According to ML-r2SCAN meta-GGA, triclinic LuTiTlPb3O8 in P1 (temperature: 300) has a directionally averaged lattice thermal conductivity κl at 300 K for a monoisotopic composition (Peierls–Boltzmann equation, r2SCAN) of 1.13 W m-1 K-1.
At the ML-r2SCAN meta-GGA level, Nd3BeRhS7 in P63 (at 300 K) shows a lattice thermal conductivity κ_pure of isotopically pure material of 1.99 W m-1 K-1.
According to ML-r2SCAN meta-GGA, Cs2PaSe3 in Cmcm has a directionally averaged lattice thermal conductivity κl at 300 K for a monoisotopic composition (Peierls–Boltzmann equation, r2SCAN) of 0.80 W m-1 K-1.
According to ML-r2SCAN meta-GGA, tetragonal ZnBeS2 in P-4m2 (temperature: 300) has a directionally averaged lattice thermal conductivity κl at 300 K for a monoisotopic composition (Peierls–Boltzmann equation, r2SCAN) of 31.0 W m-1 K-1.
According to ML-r2SCAN meta-GGA, Y3ScO6 in Ia-3 has a directionally averaged lattice thermal conductivity κl at 300 K for a monoisotopic composition (Peierls–Boltzmann equation, r2SCAN) of 8.9 W m-1 K-1.
At the ML-r²SCAN+U level, triclinic SbO(SO4) in P-1 (at a temperature of 300 K) shows a lattice thermal conductivity κ_pure of isotopically pure material of 1.84 W m-1 K-1.
At the ML-r²SCAN+rVV10 level, monoclinic NaCuAl2Te4 in C2/m (temperature: 300) shows a directionally averaged lattice thermal conductivity κl at 300 K for a monoisotopic composition (Peierls–Boltzmann equation, r2SCAN) of 1.09 W m-1 K-1.
At the ML-r2SCAN meta-GGA level, BaMnSnSe4 in Fdd2 (at 300 K) shows a lattice thermal conductivity κ_pure of isotopically pure material of 0.67 W m-1 K-1.
According to ML-r²SCAN+U, AuU(PO4)2 in C2/m (at 300 K) has a lattice thermal conductivity κ_pure of isotopically pure material of 2.32 W m-1 K-1.
At the ML-r2SCAN meta-GGA level, triclinic LuS2 in P-1 shows a directionally averaged lattice thermal conductivity κl at 300 K for a monoisotopic composition (Peierls–Boltzmann equation, r2SCAN) of 4.3 W m-1 K-1.
According to ML-r2SCAN meta-GGA, C15H18ClNO in P21 (at 300 K) has a lattice thermal conductivity κ_pure of isotopically pure material of 1.27 W m-1 K-1.
According to ML-r2SCAN meta-GGA, monoclinic ScGa2AlO6 in C2/c (at a temperature of 300 K) has a lattice thermal conductivity κ_pure of isotopically pure material of 14.1 W m-1 K-1.